Rough figures, taken from calculations and perturbed at random

With approximate HSE06, we obtain for one Al atom in place of a host Y atom directly beside the Ge-on-Y substitution in bixbyite Y2O3 a depth of the +2/+1 level below the CBM of 4.8 eV.
With approximate HSE06, we obtain for the V_Ga-F_i pair in wurtzite GaN (remark: v_Ga–F_i can rearrange into a lower defect; F_i can rearrange into a lower defect) an association energy for v_Ga(0) + F_i(+1) → v_Ga–F_i(+1) of 3.36 eV.